- amorphous Ge61Y28Al11 oxide: ML-r²SCAN (remark: a learned potential made the glass) formation energy per atom (ΔEf) -2.64 eV atom⁻¹
- Mg4VAg5 in P4/mmm: ML-r²SCAN ħω_p 5.19 eV
- Fd-3m LaRh2(111) on F-43m BN(110): ML-r²SCAN+rVV10 with HSE06 band edges (remark: this method failed a lab check) n-type SBH 2.37 eV
- ZrPt2Ag in I4/mmm, No. 139: ML-r²SCAN ħω_p 4.95 eV
- β-Ga2O3/β-Al1.25Ga0.75O3 heterojunction (substrate: β-Al1.5Ga0.5O3(010)): an ML model of a dielectric-dependent hybrid + spin-orbit coupling (remark: this method failed a lab check) Ec(β-Al1.25Ga0.75O3) - Ec(β-Ga2O3) 1.41 eV
- ZrTa2AlN2 in P63/mmc, (10-10) surface: ML-r²SCAN E_ads(H) from r2SCAN -0.75 eV
- LaNiBi3 in Pmn2_1, No. 31: ML-r²SCAN+rVV10 ħω_p 3.04 eV
- Cu2CdSnTe4 in I-42m, (101) surface, from the bulk band edges: ML-r²SCAN+rVV10 ionisation energy 4.95 eV
- CdBeSe2 in Pna2_1, No. 33, Na-on-Cd substitution, defect formation energy minimized over growth conditions: ML-r²SCAN with HSE06 band edges (remark: further charges may be stable) midgap formation energy 0.10 eV
- YMgAl in P-62m: ML-r²SCAN predicted E_gap 0.00 eV
- MnPdO4 in P2/c, No. 13: ML-r²SCAN predicted E_gap 0.54 eV
- Sm3AuO6(0 1 0) surface in P-1, No. 2, from the bulk band edges: ML-r²SCAN (remark: 4f levels left out) ionisation energy 5.68 eV
- Si3Ge channel with an a-Dy0.9Si0.1O1.55 dielectric: ML-r²SCAN with hybrid band edges (remark: a learned potential made the glass; this method failed a lab check; 4f levels left out) conduction-band offset ΔEc (barrier for electrons) 2.00 eV
- MgTiPtZn in C2/c, No. 15: ML-r²SCAN (remark: without LO-TO splitting) highest optical phonon frequency at Γ 308 1/cm
- Ba4AlN2 in Cmcm, No. 63: ML-r²SCAN K0 26.8 GPa
- Ru3Te5 in Cmc2_1, No. 36: ML-r²SCAN+rVV10 K0 113 GPa